Neural-network predictions for known or invented materials (not simulated directly)

LaZrSbO$_6$ [P312] | ML-PBE0 | estimated E$_{gap}$ 5.99 eV
Pb(100)/Ba$_2$CaWO$_6$(110) | ML-r²SCAN+rVV10 with HSE06 band edges (remark: this method failed a lab check) | electron Schottky barrier 0.63 eV
Pa$_2$Co$_9$Ir$_9$ [P3m1], neutral Ir vacancy (VIr), Ir-rich limit | ML-r²SCAN | defect formation enthalpy ΔH$_f$ 0.93 eV
Si$_4$H$_6$NiN$_6$O$_3$ [P2$_1$/c] | ML-r²SCAN+rVV10 | CBM effective mass 15.3 mₑ
(SiO$_2$)$_{0.74}$(SrO)$_{0.26}$ glass | ML-r²SCAN (remark: a learned potential made the glass) | formation energy -3.03 eV atom⁻¹
Cs$_2$AlF$_5$ [P4/mmm] | ML-r²SCAN | high-frequency relative permittivity 2.02
La$_2$ScGe$_2$ [P6$_2$22] | ML-r²SCAN | average linear thermal expansivity at T = 300 K 11.0 ppm/°C
Na3YF6 [P21/c] | ML-HSE | high-frequency relative permittivity 1.93
(Ta$_2$O$_5$)$_{0.405}$(SiO$_2$)$_{0.413}$(Li$_2$O)$_{0.183}$ glass | ML-r²SCAN with HSE06's shift (remark: a learned potential made the glass; this method failed a lab check) | estimated Tauc bandgap E$_g$ 4.92 eV
amorphous P82La18 oxynitride with 50% N | ML-r²SCAN+rVV10 (remark: a learned potential made the glass) | mass density ρ$_m$ 3.59 g/cm^3
InGa$_3$N$_4$ [I$\bar{4}$2m], (101) surface plane | ML-r²SCAN+rVV10 | ionization potential 5.61 eV
Ba$_{16}$Hf$_3$Ti$_{12}$PbO$_{48}$ [I4mm] | ML-HSE | ΔE$_f$ -3.18 eV atom⁻¹
CaLuHg$_6$ [P$\bar{6}$m2], (10$\bar{1}$1) surface plane | ML-DFT-LDA | vacuum work function 4.09 eV
Ge$_7$SiF$_{32}$ [I$\bar{4}$3m], substitutional La on the Ge site (LaGe) | ML-HSE (remark: further charges may be stable) | transition level ε(+/0) measured from the VBM 1.55 eV
AlAs0.6875P0.3125/In0.4375Ga0.5625As0.8125P0.1875 on GaP0.5625Sb0.4375(001) | ML-HSE06 + SOC (remark: this method failed a lab check) | CBM of In$_{0.4375}$Ga$_{0.5625}$As$_{0.8125}$P$_{0.1875}$ relative to AlAs$_{0.6875}$P$_{0.3125}$ -0.23 eV
amorphous Hf64Ti21La15 oxide | ML-r²SCAN (remark: a learned potential made the glass) | static dielectric constant 21.6